Properties predicted by machine learning (not simulated directly):

Compound & Method & Result \\
\hline
rhombohedral BaTiO3(11-20)/InVO4(112) interface & ML-r2SCAN+rVV10 with HSE06 band edges & valence band offset ΔEv (positive if lower in InVO4) 0.76 eV \\
R-3 ZnPtF6(01-12) on Fm-3m Mg2Ge(111) & ML-r2SCAN+rVV10 with HSE06 band edges & valence band offset ΔEv (positive if lower in Mg2Ge) -3.21 eV \\